Surrogate-model predictions

orthorhombic CaAg(111) on B2 YAg(110) was studied in ML-r2SCAN+rVV10, where its work of separation W_sep equals 1.6 J/m².

Within ML-r2SCAN+rVV10, tetragonal BaTe3(101) on trigonal AgScSe2(10-12) is found to have a work of separation W_sep of 0.54 J/m².

fcc Cu(100) on TaN(11-20) (P-6m2) was studied in ML-r2SCAN+rVV10, where its work of separation W_sep equals 3.1 J/m².

Within ML-r2SCAN+rVV10, tetragonal Zr9S2(001) on tetragonal Sr4As2O(001) (remark: this method failed a lab check: work of separation) is found to have a work of separation W_sep of 1.65 J/m².